Machine-learning estimates, not calculations

When Va_N-mediated Zn_N diffusion in WC-type TaN (P-6m2) is calculated with ML-DFT-r2SCAN, the migration barrier is 4.69 eV.

When C on O's site next to N on O's site in hexagonal La2O3 (P-3m1) is calculated with estimated DFT-HSE06 (remark: shallow levels aren't counted), the (+1/−1) transition level above the valence band is 3.55 eV.

When B_Hf-O_i in HfZrO4 (Pc) (modeled as an ordered alloy) is calculated with ML-DFT-HSE06, the binding energy ((B_Hf-O_i)^-3 from B_Hf^-1 + O_i^-2, energy cost of separating the pair) is 0.6 eV.

When Cl_C-N_C in 4H-SiC (P6_3mc) is calculated with estimated DFT-HSE06, the binding energy ((Cl_C-N_C)^+2 from Cl_C^+1 + N_C^+1, energy cost of separating the pair) is -0.07 eV.

We ran ML-estimated DFT-HSE06 on La_Sn-Zn_Sn in rutile SnO2 (P4_2/mnm) and found that its binding energy ((La_Sn-Zn_Sn)^-3 from La_Sn^-1 + Zn_Sn^-2, energy cost of separating the pair) is -0.53 eV.

When Li_Al-Mn_Al in sapphire (Al2O3) is calculated with estimated DFT-HSE06 (remark: shallow levels aren't counted), the (+2/+1) double donor level above the valence band is 0.28 eV.

When S on N's site next to Y on Al's site in wurtzite AlN (P63mc) is calculated with ML-DFT-HSE06 (remark: shallow levels aren't counted), the (+1/0) donor level above the valence band is 5.04 eV.

We ran surrogate DFT-HSE06 on S_O-Te_O in cuprite (Cu2O) (remark: shallow levels aren't counted) and found that its (+2/+1) double donor level above the valence band is 0.27 eV.

We ran estimated DFT-HSE06 on interstitial tantalum diffusion in zircon-type HfSiO4 (I4_1/amd) (+1 charge state) and found that its migration barrier is 0.73 eV.

When Ca on Zn's site next to interstitial H in InGaZnO4 (P2/m) (an ordered alloy) is calculated with ML-predicted DFT-HSE06, the binding energy (EF = Ev + Eg/2, energy cost of separating the pair) is 0.18 eV.

When interstitial antimony diffusion in diamond-cubic C (Fd-3m) (+1 charge state) is calculated with surrogate DFT-r2SCAN, the migration barrier is 5.84 eV.

We ran ML-predicted DFT-HSE06 on Ga_Mg-Zr_Mg in rock-salt MgO (remark: shallow levels aren't counted) and found that its (+1/0) donor level above the valence band is 5.31 eV.